Estimates for ideal, clean interfaces

estimated r2SCAN+rVV10 gives rhombohedral B(10-11) grown on orthorhombic Ca2Ge(100) a work per unit area to separate the interface into two free surfaces of 2.5 J m⁻².
estimated r2SCAN+rVV10 gives cubic AlSb(110) grown on cubic SrO(100) a work per unit area to separate the interface into two free surfaces of 0.7 J m⁻².
estimated r2SCAN+rVV10 gives cubic Ir(110) grown on tetragonal Ti5Si4(101) a work per unit area to separate the interface into two free surfaces of 5.8 J m⁻².
estimated r2SCAN+rVV10 predicts that cubic ScSb(100) grown on cubic HoS(100) has a work per unit area to separate the interface into two free surfaces of 0.9 J m⁻².